Approximate values from a learned model for known or invented materials.

We ran ML-DFT (r2SCAN) on HgGaAlSiAs4 in P1 and found that its atomization energy per atom is 3.2 eV/atom.

When orthorhombic CoBi<sub>2</sub> in Fmmm is calculated with ML-DFT (r2SCAN), the imaginary part of the relative permittivity at 633 nm is 29.

When orthorhombic NbSn in Cmcm is calculated with ML-DFT (r2SCAN), the universal anisotropy index A^U is 1.0.

When tetragonal SrNb<sub>7</sub>In<sub>7</sub>Sn<sub>7</sub>Pb<sub>2</sub> in P4/mmm is calculated with ML-DFT (r2SCAN), the reflectivity at the dip is 50 %.

When rhombohedral CaPt<sub>2</sub>Al<sub>4</sub> in R-3m is calculated with ML-DFT (r2SCAN), the single-crystal elastic constant C44 is 45 GPa.

We ran ML-DFT (r2SCAN) on rhombohedral scandium(III) sulfide in R-3c (T = 300 K) and found that its frequency below which phonons contribute 90% of κ<sub>L</sub> is 193 cm⁻¹.

We ran ML-r²SCAN+rVV10 on zirconium germanate (112) [I4<sub>1</sub>/a] grown on germanium(100) [Fd-3m], coincidence cell 2 and found that its shortest interatomic distance across the interface is 1.9 Å.

We ran ML-r²SCAN and HSE06 on BeCa3Cu2O6 in Pm and found that its maximum longitudinal piezoelectric strain coefficient is 4 pC/N.